Al<sub>8</sub>Zn<sub>9</sub>Na<sub>2</sub> (R-3m) by ML-DFT-r2SCAN => longitudinal sound speed 4.95 km/s
CoMgLi<sub>2</sub> (P-6m2) by ML-DFT-r2SCAN => longitudinal sound speed 5.29 km/s
La3Sn4 (Cmcm) by ML-DFT-r2SCAN => longitudinal sound speed 3.81 km/s
Mo<sub>6</sub>Cu<sub>3</sub>BeZr<sub>2</sub> (Pm) by ML-DFT-r2SCAN => longitudinal sound speed 5.75 km/s
SrPtCu (P1) by ML-DFT-r2SCAN => longitudinal sound speed 3.64 km/s
Al<sub>4</sub>WCo<sub>3</sub> (Pm) by ML-DFT-r2SCAN => longitudinal sound speed 6.29 km/s
AuFeMnS<sub>4</sub> (P3m1) by ML-DFT-r2SCAN => longitudinal sound speed 3.86 km/s
Ru<sub>2</sub>NbSc (P4/mmm) by ML-DFT-r2SCAN => longitudinal sound speed 6.11 km/s